Compound & Space group & System & Functional & Remark & Result \\
\hline
HgTa$_4$O$_{11}$ & Ima2 & - & ML-DFT (r2SCAN) & without LO-TO splitting & ω$_{max}$(Γ) 945 cm^-1 \\
Al(001)/AlPO$_4$(10−12) (berlinite structure) stack & - & - & ML-r²SCAN+rVV10 with HSE06 band edges & - & electron injection barrier 2.32 eV \\
P41212 SiO2(001) on P4/mmm PdHg(111) & - & - & ML-r²SCAN+rVV10 & this method failed a lab check & work of separation 1.49 J m⁻² \\
a-PrYO$_3$ on WSe$_2$ monolayer & - & - & ML-r²SCAN with hybrid band edges & a learned potential made the glass; this method failed a lab check; 4f levels left out & conduction-band offset ΔE$_c$ (barrier for electrons) 2.87 eV \\
(21-30)-oriented lithium fluoride surface & P6$_3$mc & - & an ML model of the study of adsorption in HSE06 (starting from r²SCAN's structures) & - & HSE06 adsorption energy of H 1.90 eV \\
BaDyCuTe3 & Cmcm & (170) surface, from the bulk band edges & ML-hybrid DFT (HSE06) & 4f levels left out & ionization energy 4.69 eV \\
LiPb(11-20)/NiTiO$_3$(0001) interface & - & - & ML-r²SCAN+rVV10 with HSE06 band edges & this method failed a lab check & electron injection barrier 0.98 eV \\
amorphous Si27Ni28Zn24Ca21 oxide & - & - & ML-r²SCAN+rVV10 & a learned potential made the glass & density ρ 3.86 g cm⁻³ \\
(11-28)-oriented MnNi$_4$SnTe$_4$ surface & P6$_3$/mmc & - & ML-RPBE & - & E$_{ads}$(H) from RPBE -0.08 eV \\
Ca$_x$Pb$_{1-x}$SnO$_3$ (x = 0.5)/KTaO$_3$ heterojunction, pseudomorphic on SrTiO$_3$(001) & - & - & an ML model of a dielectric-dependent hybrid with spin–orbit coupling & this method failed a lab check & VBM of the first layer relative to the second layer 1.02 eV \\
(11-20)-oriented K$_4$CuF$_6$ surface & R-3c & - & ML-r²SCAN+U & - & ionization energy 4.64 eV \\
melt-quenched amorphous Si-Te-Ge-O-N (cation ratio Si:Te:Ge = 69:24:7, N/(N+O) = 0.4) & - & - & ML-DFT (r2SCAN) & a learned potential made the glass & static k value 8.3 \\